Output of a DFT surrogate (not first-principles results).

Formula & Space group & Case & Functional & Result \\
\hline
C3H3PtNaO6 & P213 & - & ML-r2SCAN+U+rVV10 shifted to the HSE06 gap & Vd 29.0 \\
C₃H₁₀ClN₃S & P1̄ & - & ML-r2SCAN+SOC & valence-band spin-splitting constant 0.0000 eV Å \\
La₄B₂O₉ & P2₁/c & for T = 300 K & ML-DFT (r2SCAN) & tunnelling contribution as a percentage of thermal conductivity 25.6 \\
SrV₄O₁₀ & P1̄ & - & ML-DD-r2SCANH with spin-orbit coupling & minimum direct energy gap less the fundamental gap with the dielectric-dependent hybrid DD-r²SCANH 0.051 eV \\